Estimates, from a fitted model

For each compound: ML-estimated band gap [eV]; ML-estimated atomic volume [Å³]
LiCuAsO₄ is 3.03 10.94
LuV₅S₁₄ is 0.64 19.51
CdIn₄As₄Se is 0.50 28.0
Ga₂SnSe₄ is 1.84 26.0
LuCa₂RuS₆ (P2₁/c) is 1.04 20.4
Cd₀.₉Zn₀.₁Se is 1.78 27.5
ZnO₀.₉₅Se₀.₀₅ (P6₃mc) is 3.06 12.42
AgBiW₂O₈ (silver bismuth tungstate) is 2.93 13.59
Ga₂.₈₅In₀.₁₅Te₂Se (C2/m) is 1.54 28.2
Fe₀.₅Cs₀.₅Cr₂S₄ is 0.87 19.85
Mg2CoP4O13 is 4.37 11.20
Y₀.₈Eu₀.₂Pb₃S₄ is 1.15 25.7
Na₀.₈₅K₀.₁₅BiF₆ is 3.93 16.35
Yb7.5As3.84P0.16Cl6 is 1.02 24.7
CdLi₂Se₄Si is 2.82 23.6
CaB₄.₈S₁.₂ is 2.42 11.32
Fe₃IO₄ is 1.81 14.98
CaMnH9 is 2.84 8.33
CuSbSO is 1.48 16.29
Sr₂ZnTe₃ is 2.10 32.7
Se₀.₉S₀.₁ is 1.96 27.1
SiSnWS₆ is 1.50 22.6
Zr₂AlPO₈ is 6.22 10.97
BaBrCl (barium bromochloride) (Pnma) is 6.86 31.3